# Approximate values from a learned model for real and hypothetical materials (not simulated directly)

With ML-DFT (r2SCAN), we obtain for silver indium oxide in P1̄ a total (electronic + ionic) dielectric constant of 9.
Calculations on LiIn₇W₃O₂₀ in P6̄ with ML-r2SCAN+U yield a total (electronic + ionic) dielectric constant of 27.